{"compound": "orthorhombic CdP2(100) on rhombohedral LiNbO3(11-20)", "method": "ML-r2SCAN+rVV10 with HSE06 band edges", "valence band lineup (CdP2 measured from LiNbO3) [eV]": 3.44}
{"compound": "a-Al-Si-Sc-O (cation ratio Al:Si:Sc = 55:30:15)", "method": "ML-r2SCAN meta-GGA", "remark": "a learned potential made the glass", "estimated band gap (tail states included) [eV]": 4.31}
{"compound": "monoclinic Br2Zn3Pt2", "space_group": "C2/m", "method": "ML-r2SCAN meta-GGA", "estimated band gap [eV]": 0.00}
{"compound": "a-Si-Zr-In-O (cation ratio Si:Zr:In = 73:24:3)", "method": "ML-r2SCAN with HSE06's shift", "remark": "a learned potential made the glass; this method failed a lab check", "estimated Tauc band gap [eV]": 5.88}
{"compound": "monoclinic CaLi6Cs4I8F4", "space_group": "P2_1", "method": "ML-r2SCAN meta-GGA", "bulk modulus K [GPa]": 15.0}
{"compound": "orthorhombic CaSiN2", "space_group": "Pna2_1", "system": "(010) facet, from the bulk band edges", "method": "ML-HSE06 hybrid DFT", "ionization potential (IP) [eV]": 4.65}
{"compound": "amorphous tantalum-carbon-nitrogen-hydrogen (47 at.% Ta, 12 at.% C, 7 at.% N and 34 at.% H, 2.413 g/cc)", "method": "ML-r2SCAN+rVV10", "remark": "a learned potential made the glass", "formation energy per atom (E_form) [eV per atom]": -0.17}
{"compound": "tetragonal Al2Ge8C7N3", "space_group": "P-4m2", "method": "ML-r2SCAN meta-GGA", "estimated band gap [eV]": 0.00}